Compound	Symmetry	Case	Method	Result
Li5BiS4	Immm	at 300 K	ML-r²SCAN+rVV10	κL (isotopically pure) 2.7 W m⁻¹ K⁻¹
Ge2ON2	I4/mmm	T/K = 300	ML-r²SCAN	κL (isotopically pure) 57 W m⁻¹ K⁻¹
GdTa3O9	P21/m	-	ML-r²SCAN	isotopically pure average lattice thermal conductivity at 300 K (r2SCAN, BTE) 5 W m⁻¹ K⁻¹
Mg2Cd4Te3SeS2	P-3m1	-	ML-r²SCAN+rVV10	isotopically pure average lattice thermal conductivity at 300 K (r2SCAN, BTE) 1.7 W m⁻¹ K⁻¹
ordered AlAs0.25P0.75	P-43m	temperature: 300	ML-r²SCAN+rVV10	isotopically pure average lattice thermal conductivity at 300 K (r2SCAN, BTE) 61 W m⁻¹ K⁻¹
Cd3TePb6Se2S6	P21/m	T/K = 300	ML-r²SCAN	κL (isotopically pure) 0.8 W m⁻¹ K⁻¹
CdAlSbTe	R3m	-	ML-r²SCAN	isotopically pure average lattice thermal conductivity at 300 K (r2SCAN, BTE) 9 W m⁻¹ K⁻¹
La2CdPtO6	P21/c	T/K = 300	ML-r²SCAN	κL (isotopically pure) 3 W m⁻¹ K⁻¹
CsAsO3	P21/c	-	ML-r²SCAN	isotopically pure average lattice thermal conductivity at 300 K (r2SCAN, BTE) 0.7 W m⁻¹ K⁻¹
ordered SrTeSe2.625S0.375	Cc	T/K = 300	ML-r²SCAN+rVV10	κL (isotopically pure) 0.4 W m⁻¹ K⁻¹
Sr3Cr3NbSi2O14	P321	-	ML-r²SCAN	isotopically pure average lattice thermal conductivity at 300 K (r2SCAN, BTE) 2.5 W m⁻¹ K⁻¹
Ge3Hf2O(PO4)6	P-31c	T/K = 300	ML-r²SCAN	κL (isotopically pure) 1.9 W m⁻¹ K⁻¹
HoOCl	P4/nmm	T/K = 300	ML-r²SCAN	κL (isotopically pure) 5 W m⁻¹ K⁻¹
LaScTe3	Cmcm	T/K = 300	ML-r²SCAN+rVV10	κL (isotopically pure) 1.6 W m⁻¹ K⁻¹
RbMgAlSiP3	P2/c	T/K = 300	ML-r²SCAN	κL (isotopically pure) 3 W m⁻¹ K⁻¹
BaZr5O11	P21/c	-	ML-r²SCAN	isotopically pure average lattice thermal conductivity at 300 K (r2SCAN, BTE) 3.1 W m⁻¹ K⁻¹
AgBeGaSe3	Cm	-	ML-r²SCAN+rVV10	isotopically pure average lattice thermal conductivity at 300 K (r2SCAN, BTE) 3.0 W m⁻¹ K⁻¹
AgCoInF6	P-31c	T/K = 300	ML-r²SCAN+U	κL (isotopically pure) 1.4 W m⁻¹ K⁻¹
Nd2Ti2O5Te2	I4/mmm	T/K = 300	ML-r²SCAN+rVV10	κL (isotopically pure) 6 W m⁻¹ K⁻¹
Ti2Ni2GaAl	I-42d	at 300 K	ML-r²SCAN	κL (isotopically pure) 15 W m⁻¹ K⁻¹
YZn4In3Ga4O16	Cmcm	-	ML-r²SCAN	isotopically pure average lattice thermal conductivity at 300 K (r2SCAN, BTE) 9 W m⁻¹ K⁻¹
AcZr2Ta3O13	Cc	-	ML-r²SCAN	isotopically pure average lattice thermal conductivity at 300 K (r2SCAN, BTE) 2.2 W m⁻¹ K⁻¹
Cs3BP2	C2/c	-	ML-r²SCAN	isotopically pure average lattice thermal conductivity at 300 K (r2SCAN, BTE) 0.5 W m⁻¹ K⁻¹
LuAl(BO3)2	R-3	temperature: 300	ML-r²SCAN	isotopically pure average lattice thermal conductivity at 300 K (r2SCAN, BTE) 13 W m⁻¹ K⁻¹